Crystal; Symmetry; Theory; Result
AlCaN3Ti; No. 29; ML-hybrid DFT (HSE06); calculated density 3.4 g/cm3
MgSe; No. 176; ML-r2SCAN+rVV10 shifted to the HSE06 gap; no(589 nm) 2.0